Machine-learning estimates, not calculations

the tetragonal NbAs(101)/hexagonal AlB$_2$(10$\bar{1}$1) interface was studied in ML-predicted r2SCAN+rVV10, where its work of separation equals 1.95 J/m². Within ML-predicted r2SCAN+rVV10, the cubic InAs(110)/cubic AlSb(110) interface is found to have a work of separation of 1.5 J/m². Within ML-predicted r2SCAN+rVV10, Fm-3m ThP(100) on Cmcm TaB(010) is found to have a work of separation of 2.98 J/m². Ni(111) in contact with ζ-Fe2N-structured Mo$_2$C(101) was studied in ML-predicted r2SCAN+rVV10 (remark: this method has passed no lab check, and failed one on pairs that react), where its work of separation equals 4.12 J/m².